# ML estimates (not first-principles results)

crystal	space group	system	method	remark	result
Zr2Ag on O-terminated diamond(001)	-	-	ML-DFT-r2SCAN	-	specific interfacial energy -6.0 J m⁻²
tetragonal HfV (100)	P4/mmm	-	ML-DFT-r2SCAN	-	workfunction 3.6 eV
tetragonal MgAl4SiP6	P-42_1m	-	ML-DFT-r2SCAN	-	optical dielectric constant calculated with r2SCAN 7.4
nickel-tantalum-titanium-nitrogen glass (54 at.% Ni, 18 at.% Ta, 16 at.% Ti and 12 at.% N)	-	-	ML-DFT-r2SCAN	a learned potential made the glass	volumetric mass density 9.9 g/cm³
LaPb3(110)/ZnSnAs2(110) Schottky contact	-	-	ML-r2SCAN+rVV10 with HSE06 band edges	this method failed a lab check	ΦBn 0.2 eV
triclinic Ca2Mn(VO4)2·2H2O (001)	P-1	-	ML-r2SCAN+U+rVV10	-	valence band maximum below the vacuum level 5.6 eV
monoclinic LaPdZn11	C2/m	-	ML-DFT-r2SCAN	-	plasma frequency 5.0 eV
BaGeO3(001) on CsS(011)	-	-	ML-r2SCAN+rVV10 with HSE06 band edges	-	hole barrier from the film into the substrate -2.5 eV
Hf2Ni on c-BN(001)	-	-	ML-r2SCAN with HSE06 band edges	this method failed a lab check	ΦBn 3.3 eV
tetragonal Ca2ZrSnPd14	I-4m2	-	ML-DFT-r2SCAN	-	G 48 GPa
orthorhombic Ca3Ni3In2	Pnma	one nickel and one indium atom with their lattice sites swapped, charge: 0	ML-DFT-r2SCAN	-	formation energy of a close antisite pair 1.0 eV
tetragonal LaMg2PN4	I-42m	-	ML-DFT-r2SCAN	-	hole effective mass 1.2 mₑ
tetragonal Li3CrO4Cl (101)	P4/nmm	from the bulk band edges	ML-DFT-r2SCAN	-	valence band maximum below the vacuum level 7.3 eV
monoclinic ScNbSn	Cm	-	ML-DFT-r2SCAN	-	plasma frequency 2.5 eV
tetragonal Li6Hf5Be5Tl4Te20	I-42m	Nb substituting for Hf (Nb_{Hf})	ML-r2SCAN+rVV10 with HSE06 band edges	further charges may be stable	(+/0) level relative to the valence band maximum 0.7 eV
Zr in Al at 850 K	-	-	ML-DFT-r2SCAN	-	Gibbs energy of GB segregation -0.4 eV